Estimates for ideal, clean interfaces

We ran ML-estimated r2SCAN+rVV10 on the PdCu3(110)/δ-NbN(100) interface and found that its work of separation is 2.16 J/m².